Estimates, from a fitted model

Columns: ML-estimated E_g [eV]; ML-estimated thermal conductivity [W/mK]; ML-estimated heat of formation [eV per atom]; ML-estimated bulk modulus K [GPa]
NaDyTe₂ 2.12, 1.7, -1.49, 31.4
Eu₃Ga₅Se₁₂ 1.85, 1.3, -1.24, 39.7
BaSi4O8.39S0.61 6.07, 2.4, -3.10, 104
EuHgSnSe₄ 1.79, 0.65, -0.94, 33.6
P₀.₉InSb₀.₁ 1.12, 14, -0.32, 66
Cu₂Ga₂GeS₆ 2.28, 2.0, -0.67, 64
CrI₂In₂O₁₁ 3.07, 1.4, -1.13, 41.8
Tl(AgO)₂ (I4/mmm, #139) 1.42, 2.9, -0.42, 65
CH₆NGeF₃ 6.14, 1.2, -0.98, 14.9
V₂Bi₄S₁₁ 0.84, 0.9, -0.53, 36.0
GaP₀.₉Sb₀.₁ 1.95, 23, -0.47, 83
Mn(BO3)2 (P42/mnm) 1.70, 8, -1.90, 44.5
tellurium dibromide 1.91, 1.0, -0.32, 13.2
NbNa₃Se₄ 2.40, 0.9, -1.10, 22.0
NaVCuO₄ 2.00, 2.5, -1.96, 70
KZn4Sb3 0.39, 2.3, -0.23, 30.8